Y₃Co [Pnma, #62] by ML-r2SCAN -> elastic stiffness C12 33 GPa
Zn15In6Ni4Ag9Au6 [Pmmm] by ML-r2SCAN -> elastic stiffness C12 87 GPa
BaLaTlO₄ [Cm, #8] by ML-r2SCAN+U -> elastic stiffness C12 70 GPa
Ba3RhAs3 [Cmcm] by ML-r2SCAN -> elastic stiffness C12 29 GPa
Au₅Rh₃ [P4/mmm, #123] by ML-r2SCAN -> elastic stiffness C12 142 GPa
SmAu₂Ge₂ [I4/mmm, #139] by ML-r2SCAN -> elastic stiffness C12 66 GPa
CaSrAgGe₃ [Fmmm, #69] by ML-r2SCAN -> elastic stiffness C12 19 GPa
CaTaRh [P4/nmm, #129] by ML-r2SCAN -> elastic stiffness C12 62 GPa
LaAg₄Sb₁₂ [Im-3, #204] by ML-r2SCAN -> elastic stiffness C12 42 GPa
Ca3In2S4 [R-3] by ML-r2SCAN+rVV10 -> elastic stiffness C12 27 GPa
YNi2Si [Cmcm] by ML-r2SCAN -> elastic stiffness C12 93 GPa
Pt₅CdP [P4/mmm, #123] by ML-r2SCAN -> elastic stiffness C12 215 GPa
La₈Y₂Mg [Cm, #8] by ML-r2SCAN -> elastic stiffness C12 17 GPa
Nb4TaNi4P4 [Ima2] by ML-r2SCAN -> elastic stiffness C12 162 GPa
Ca6Ag5In [Cmmm] by ML-r2SCAN -> elastic stiffness C12 22 GPa
ZnBe₄S₅ [Cmc2₁, #36] by ML-r2SCAN -> elastic stiffness C12 49 GPa
Zr₆Pd₅Ge [Immm, #71] by ML-r2SCAN -> elastic stiffness C12 130 GPa
Zn2As2Ru2S7O3 [Pc] by ML-r2SCAN -> elastic stiffness C12 30 GPa
Sc₆Ru₅Al [Immm, #71] by ML-r2SCAN -> elastic stiffness C12 95 GPa
DyAsO [Pnma, #62] by ML-r2SCAN -> elastic stiffness C12 54 GPa
YZrIr₅Pt₂Rh [P2₁/m, #11] by ML-r2SCAN -> elastic stiffness C12 182 GPa
YRu4Au2 [P42/mnm] by ML-r2SCAN -> elastic stiffness C12 165 GPa
SrRhO₂ [Cmcm, #63] by ML-r2SCAN -> elastic stiffness C12 52 GPa
Ag₃SbS₃ [P2₁2₁2₁, #19] by ML-r2SCAN -> elastic stiffness C12 25 GPa